# Predictions of a model fitted to DFT for possibly hypothetical materials

amorphous Ga11Ge12Sb10S67 (at.%) by an ML model of a learned potential → mass density (ρ) 3.1 g/cm³
Ag5AuTe3 (C2/c) by ML-r2SCAN meta-GGA → electron-phonon resistivity at 300 K 87 micro-ohm cm